None of the values below was calculated or measured; each is a machine-learned estimate of what the named method would yield. Some random noise has been added.

In this work, the work of separation after relaxation for the Cu(111)-on-Fe2P-type Pd2Si(10-11) interface carrying 5.9 S atoms per square nanometre (remark: this method has passed no lab check, and failed one on pairs that react) at the ML-estimated r2SCAN+rVV10 level is 1.5 J/m².
For a system consisting of the N_i defect at the interface of Ge(001) with an overlayer of Mo (remark: an idealized interface), the ML-estimated r2SCAN solute segregation energy (energy with the dopant at its preferred interface site less that with it in the semiconductor) is about -2.26 eV.
With the ML-estimated r2SCAN+rVV10 functional, the interfacial work of separation for the Cd(0001)/RhSi(001) (FeSi structure) boundary decorated with 1.4e15 atoms/cm² of B (remark: this method has passed no lab check, and failed one on pairs that react) works out to 0.7 J/m2.
Going by ML-estimated r2SCAN, the bulk-to-interface transfer energy (dopant energy at the best interface site minus that in the semiconductor) for the Zn_Si substitutional defect at the boundary between SiGe(110) and a film of HfIr3 (remark: an idealized interface) should be -0.5 eV.
ML-estimated r2SCAN+rVV10 | the In(101)/N-ended TaN(0001) (tungsten carbide structure) interface with a sheet density of 6.0e14 S atoms per cm² (remark: this method has passed no lab check, and failed one on pairs that react) | relaxed work of separation (cost per unit area of detaching the film, with the impurity on the more favourable face) | 0.9 J/m2
Checked the ML-estimated HSE06 neutral-pair binding energy for an extra Zr atom between lattice sites and one B atom in an interstitial position in adjacent positions in the SiGe, ordered as zinc blende (the real alloy is random) lattice and got 2.04 eV.
Q: What is the ML-estimated r2SCAN interface segregation energy (referenced to the dopant inside the semiconductor, negative if the best interface site attracts it) for the BaGe/Si(001) heterointerface hosting an extra Li atom between lattice sites (remark: an idealized interface)? A: 0.0 eV.
The ML-estimated r2SCAN value of the relaxed film-substrate work of separation for the Ni(111)/rutile-type RuO2(110) interface with B at 0.47 monolayer coverage (remark: not checked against measurements) is 2.9 J/m².
The entry for the W_i defect at an interface site in the amorphous Ca0.8Ge0.2O1.2/SiGe(001) stack (remark: an idealized interface; a learned potential made the glass) records the ML-estimated r2SCAN segregation energy (best interface site versus semiconductor bulk, negative values favour pile-up) as -0.1 eV.
Evaluating the defect-pair binding energy for the Ni-on-Ge substitution adjacent to the In_Si substitutional defect in SiGe, ordered as zinc blende (the real alloy is random) (remark: all defects neutral) with ML-estimated HSE06 gives 0.6 eV.
ML-estimated HSE06 predicts the pair binding energy (energy of the isolated neutral defects minus that of the neutral pair) for Bi substituting for Ge and a single Cu interstitial on neighbouring sites in SiGe (F-43m) to be about -0.1 eV.
If you need the pairwise binding energy for a single In atom replacing Si and an interstitial vanadium atom in adjacent positions in the silicon lattice (remark: all defects neutral), ML-estimated HSE06 gives 1.82 eV.
Note that the ML-estimated r2SCAN+rVV10 work of separation (relaxed, with the impurity staying on whichever surface gives the lower energy) for Mg(0001) in contact with Ti-ended 211 MAX-type Ti2GaC(0001) across an interface containing Mn at 1 monolayer coverage (remark: this method has passed no lab check, and failed one on pairs that react) is 2.9 J/m².
Modelling the nearest-neighbour pair of a single Al interstitial and C at a site normally held by N in wurtzite AlN (remark: all defects neutral) with ML-estimated HSE06, one finds that the pairwise binding energy is 5.3 eV.
The ML-estimated r2SCAN prediction for the segregation energy (minimum dopant energy over interface sites minus its energy within the semiconductor) of one Sb atom in place of a host Ge atom at an interface site in the Hf5Ge3/Ge(111) stack (remark: an idealized interface) is -1.1 eV.
ML-estimated r2SCAN predicts the energy of segregation (dopant at the optimal interface site minus dopant in the semiconductor) for an interface between Nb5Si3 and Ge(001) containing Sb substituting for Ge (remark: an idealized interface) to be about -1.13 eV.
The entry for S occupying one Si site at the interface of EuSi2 on SiGe(001) (remark: an idealized interface) records the ML-estimated r2SCAN best-site segregation energy as about -2.0 eV.
ML-estimated HSE06 puts the vacancy-dopant cluster binding energy (amount by which the neutral cluster lies below all its isolated neutral parts) for a monovacancy with one Ga and two Se substituted in its first shell in germanium at 4.7 eV.
